Task: estimate the ML-r2SCAN+rVV10 with HSE06 band edges result for Mn on the Sb site in BaSb2F12 (P-1) (remark: further charges may be stable).
Answer: transition level above valence band (0/-1) 3.56 eV

Task: estimate the ML-DFT (r2SCAN) result for the (001) surface of ZrIn (P4/nmm).
Answer: work function 4.15 eV

Q: What does ML-DFT (r2SCAN) give for the (211) surface of TiMn2Rh (F-43m)?
A: The work function is 3.87 eV.

Task: estimate the ML-r2SCAN+rVV10 with HSE06 band edges result for Pnma PtSi(011) on P63/mmc BN(0001) (remark: this method failed a lab check).
Answer: electron barrier 3.14 eV

Task: estimate the ML-DFT (r2SCAN) result for Ti8ClHg7 (Fm-3m).
Answer: plasma frequency 2.15 eV

Task: estimate the ML-hybrid DFT (HSE06) result for (PaN2)2(C2N4)(NH)2·2H2O (P-1).
Answer: electronic permittivity 3.69

Task: estimate the ML-DFT (r2SCAN) result for amorphous iron-nickel-gallium (59 at.% Fe, 26 at.% Ni and 15 at.% Ga) (remark: a learned potential made the glass).
Answer: density 8.03 g/cm³

Task: estimate the ML-hybrid DFT (HSE06) result for Ag3(SO4)Cl (P-43m).
Answer: electronic permittivity 3.26

Task: estimate the ML model of a dielectric-dependent hybrid + spin-orbit coupling result for the β-Al1.5In0.25Ga0.25O3–β-InGaO3 heterointerface, strained to β-Ga2O3 (001) (remark: this method failed a lab check).
Answer: hole barrier from the first layer into the second -0.63 eV

Q: What does ML-DFT (r2SCAN) give for HfAl3P8 (P6/mmm)?
A: The predicted band gap is 0.00 eV.

Task: estimate the ML-DFT (r2SCAN) result for a Ti3Fe/ZrO2 gate stack (remark: a learned potential made the glass; this method failed a lab check).
Answer: effective work function 3.73 eV

Q: What does ML-r2SCAN with HSE06 band edges give for Ge vacancy in Ba3GeO5 (I4/mcm) (in the growth that favours it most) (remark: further charges may be stable)?
A: The formation energy with Fermi level in mid gap is 1.12 eV.